Neither calculated nor measured, every value below is a machine-learned model's estimate of what the named method would find. Some random noise has been added.

Within surrogate HSE06, the pair dissociation energy (energy needed to split the neutral pair into isolated neutral defects) for the nearest-neighbour configuration of interstitial Zn and a single Sc atom replacing Ge in SiGe (F-43m) comes to about 3.62 eV.
In the surrogate HSE06 description of a complex of In substituting for Ge and the Sb_Ge substitutional defect at nearest-neighbour separation in SiGe, ordered as zinc blende (the real alloy is random), the pair binding energy (energy of the isolated neutral defects minus that of the neutral pair) is 1.34 eV.
Question: For the complex formed when the Na interstitial joins the Te2V cluster in Si (Fd-3m), what is the incremental binding energy (separate cluster and interstitial minus the combined complex, all neutral) in surrogate HSE06? Answer: 1.61 eV.
Here the total complex binding energy (summed formation energies of the neutral constituents minus that of the neutral cluster) for a single SSn3V defect in Si (Fd-3m) is given by surrogate HSE06 as 5.1 eV.
Result for a single InMgV defect in Ge (Fd-3m), surrogate HSE06 level, vacancy-dopant cluster binding energy (amount by which the neutral cluster lies below all its isolated neutral parts): 2.91 eV.
Result for Ge with In substituting for Ge sitting right next to interstitial Pd, surrogate HSE06 level, neutral binding energy (referenced to the two isolated neutral defects, positive if pairing is favoured): 1.1 eV.
Within the surrogate HSE06 approximation, the pairing energy (isolated neutral defects minus neutral pair, positive if bound) for the N_Ge substitutional defect and the Mn_i defect in adjacent positions in the SiGe, ordered as zinc blende (the real alloy is random) lattice takes the value about 2.04 eV.
We report the surrogate HSE06 pair binding energy (energy of the isolated neutral defects minus that of the neutral pair) for interstitial Mn with the Cu-on-Si substitution as its nearest neighbour in silicon as about 2.1 eV.
Density functional theory with surrogate HSE06 puts the neutral complex binding energy for the nearest-neighbour pair of Ba occupying one Si site and the Ag interstitial in Si (Fd-3m) at 2.4 eV.
Surrogate HSE06 | the complex formed when the Pd interstitial joins a vacancy with two Mg on neighbouring lattice sites in germanium | interstitial trapping energy (energy before capture minus energy after, neutral charge states throughout) | about 1.62 eV
Turning to the Cd_Ge substitutional defect next to Zr substituting for Ge in SiGe, the surrogate HSE06 pair binding energy (energy of the isolated neutral defects minus that of the neutral pair) amounts to 1.1 eV.
In the surrogate HSE06 description of germanium containing interstitial Zr attached to a vacancy whose nearest neighbours include four Zn, the trap binding energy (last interstitial only, all species neutral, positive if trapped) is 1.9 eV.
Modelling the complex formed when the Zn_i defect joins a single BiV defect in Ge with surrogate HSE06, one finds that the trapping energy (energy released when the neutral cluster binds one more neutral interstitial) is 3.9 eV.
What does surrogate HSE06 give for the defect-pair binding energy (all species neutral, positive for attraction) of the first-neighbour pair formed by Ta at a site normally held by Si and La on a host lattice site in silicon? about 4.31 eV.
In this work, the interstitial trapping energy for a single Na interstitial trapped by the vacancy-centred Te2V cluster in germanium (remark: all defects neutral) at the surrogate HSE06 level is 1.2 eV.
According to surrogate HSE06, the sequential binding energy (energy with which the preformed neutral cluster holds one further neutral interstitial) for Si (Fd-3m) containing a single Ti interstitial attached to the dopant-decorated vacancy AsV equals 2.7 eV.
Estimated capture energy (drop in energy on adding one neutral interstitial to the neutral cluster) for the complex formed when an interstitial Ag atom joins the vacancy-dopant cluster In2V in silicon (surrogate HSE06): 2.8 eV.
Question: For Sr substituting for Ge next to the W-on-Si substitution in SiGe, ordered as zinc blende (the real alloy is random), what is the binding energy (separated minus paired, all defects neutral) in surrogate HSE06? Answer: 2.29 eV.
